Values estimated by a neural network:

When AgCa6Mg3 [P2_1/m] is calculated with ML-r²SCAN, the interband imaginary permittivity ε″ at 1.5 eV is 10.2.
When Ag3Hg2Pd4Pt [P-4m2] is calculated with ML-r2SCAN+rVV10, the interband imaginary permittivity ε″ at 1.5 eV is 20.8.
We ran ML-r²SCAN on Hf2MgSe5V3 [P-3m1] and found that its interband imaginary permittivity ε″ at 1.5 eV is 11.4.
When La2PdN [Cmcm] is calculated with ML-r²SCAN, the interband imaginary permittivity ε″ at 1.5 eV is 11.9.